Machine-learning estimates, not calculations

formula	method	remark	work of interfacial separation [J m-2]
LaRh(111) [Cmcm]/La2O3(01-11) [P-3m1]	ML-estimated r²SCAN+rVV10	this method failed a lab check: work of separation	1